Estimated by a model fitted to DFT

ML-predicted r2SCAN gives vacancy-assisted Se on Si sites (with V_Si) in charge state +2 in silicon a kinetic barrier to long-range diffusion of 1.92 eV. ML-HSE06 predicts that a nearest-neighbor pair of yttrium substituting for tungsten and tellurium on the sulfur site in bulk 2H-WS2 (remark: shallow levels aren't counted) has a -1/-2 level relative to the VBM of 0.71 eV. surrogate HSE06 gives C on O's site next to Y on In's site in bixbyite In2O3 (Ia-3) (remark: shallow levels aren't counted) a E(+6/+4) − E_VBM of 1.43 eV. surrogate HSE06 predicts that the P-on-N substitution immediately neighbouring a single Br atom replacing N in h-BN has a complex binding energy, Br_N(0) + P_N(-2) → Br_N–P_N(-2) of 0.89 eV. surrogate HSE06 predicts that a complex of N substituting for C and one Sn atom in place of a host C atom at nearest-neighbour separation in 3C-SiC has a fixed-charge binding energy (q = +2) of -0.11 eV. surrogate HSE06 predicts that the nearest-neighbour configuration of the O_i defect and substitutional Ge on the In site in InGaZnO4 (P2/m) (an ordered alloy) has a complex binding energy, Ge_In(+1) + O_i(0) → Ge_In–O_i(+1) of 0.18 eV. ML-estimated r2SCAN gives Lu on Al moving with a neighbouring V_Al carrying total charge -3 in Al2O3 (corundum) a migration barrier of 2.55 eV. estimated HSE06 gives Mg occupying one Zr site in the first coordination shell of Ca at a site normally held by Zr in monoclinic ZrO2 a neutral-state association energy of 0.97 eV. estimated r2SCAN predicts that mobile interstitial Pt carrying total charge 0 in ZnS (zinc-blende) has a kinetic barrier to long-range diffusion of 0.73 eV. ML-predicted r2SCAN gives Sn_Zr + V_Zr complex in ZrN (rock-salt) a migration barrier of 3.56 eV. estimated HSE06 predicts that a Ca atom occupying a Ge site paired with Y at a Ge site in rutile GeO2 has a binding energy (positive if they attract) (Ca_Ge(0) + Y_Ge(0) → Ca_Ge–Y_Ge(0)) of 1.14 eV. ML-predicted HSE06 gives a nearest-neighbor pair of barium substituting for silicon and arsenic in place of one silicon atom in α-quartz SiO2 (P3221) a binding energy of the +1 complex of 1.18 eV. estimated HSE06 predicts that a H atom at an interstitial site beside a H atom at an interstitial site in MgO (Fm-3m) (remark: shallow levels aren't counted) has a ε(0/-2) − E_V of 5.98 eV. estimated r2SCAN gives Nb substituting La and migrating via a La vacancy in the -2 charge state in hexagonal La2O3 a migration barrier of 1.96 eV. ML-HSE06 predicts that the +3 state of Ga atom at an interstitial site in BeO (wurtzite) has a long-range migration barrier of 1.58 eV. surrogate r2SCAN predicts that Sn interstitial with charge +4 in LiTaO3 (R3c) (rhombohedral) has a migration barrier of 2.98 eV. ML-HSE06 gives Be at a site normally held by Y in the first coordination shell of Nb at a site normally held by Y in cubic Y2O3 (Ia-3) a binding energy associated with Be_Y(-2) + Nb_Y(0) → Be_Y–Nb_Y(-2) of 0.47 eV. ML-estimated HSE06 gives the first-neighbour pair formed by the K interstitial and the P_Si substitutional defect in β-Si3N4 (remark: shallow levels aren't counted) a 0/-2 level, VBM-referenced of 4.37 eV. estimated HSE06 gives a nearest-neighbor pair of interstitial H and substitutional Fe on the Al sublattice in wurtzite AlN (remark: shallow levels aren't counted) a transition level for -1/-2 relative to the VBM of 4.19 eV. surrogate HSE06 predicts that a complex of a carbon interstitial and interstitial manganese in zinc-blende CdTe (remark: shallow levels aren't counted) has a thermodynamic charge transition level (+2/+1) from the valence band of 0.17 eV. ML-predicted r2SCAN gives the Ca_Ru-V_Ru pair in Ru (P63/mmc) (hcp) a diffusion barrier of 2.51 eV. ML-HSE06 predicts that the 1NN complex of one Cd atom in place of a host Ge atom with the Ga-on-Ge substitution in diamond-cubic Ge (remark: shallow levels aren't counted) has a thermodynamic -1/-2 level above the valence band of 0.28 eV. ML-estimated HSE06 gives the Cd-on-Sn substitution and Ta occupying one Sn site side by side in rutile SnO2 a binding energy (positive if they attract) (Cd_Sn(-2) + Ta_Sn(+1) → Cd_Sn–Ta_Sn(-1)) of 1.32 eV. ML-HSE06 gives a complex of B at a Ga site and B in place of one Ga atom in wurtzite GaN (remark: shallow levels aren't counted) a transition level below conduction band (+1/0) of 2.6 eV. estimated HSE06 predicts that Na on Hf's site next to interstitial Co in monoclinic HfO2 (remark: shallow levels aren't counted) has a transition level for -1/-2 relative to the VBM of 3.66 eV. estimated r2SCAN gives S substituting Ti and migrating via a Ti vacancy in TiC (Fm-3m) (rock-salt) a migration enthalpy of 4.92 eV. estimated r2SCAN predicts that interstitially diffusing C carrying total charge -2 in ZrSiO4 (zircon-type) has a migration energy of 1.28 eV. surrogate HSE06 gives B on Al's site next to a vacancy of As in cubic AlAs a binding energy evaluated at the valence band's top of 0.35 eV. surrogate HSE06 gives the Cu_Mo-W_Mo pair in bulk 2H-MoS2 (remark: shallow levels aren't counted) a depth of the -1/-2 level below the CBM of 0.7 eV. ML-predicted HSE06 gives migration of interstitial palladium in WSe2 (P63/mmc) (bulk 2H, charge +2) a long-range migration barrier of 1.12 eV. ML-predicted HSE06 gives a La atom occupying a Ga site next to Zr substituting for Ga in β-Ga2O3 a binding energy (positive if they attract) (La_Ga(+1) + Zr_Ga(+1) → La_Ga–Zr_Ga(+2)) of -0.12 eV. ML-estimated HSE06 predicts that an arsenic vacancy beside aluminum substituting for gallium in zinc-blende GaAs has a binding energy of the complex formed via Al_Ga(0) + v_As(+1) → Al_Ga–v_As(+1) of 0.21 eV.